Approximate values from a learned model (not calculations).

formula & theory & remark & work of separation (WoS) [J m⁻²] \\
\hline
dysprosium oxide (110) [Ia$\bar{3}$]/copper gallium sulfide (110) [I$\bar{4}$2d] stack & ML-r²SCAN+rVV10 & this method failed a lab check & 1.62 \\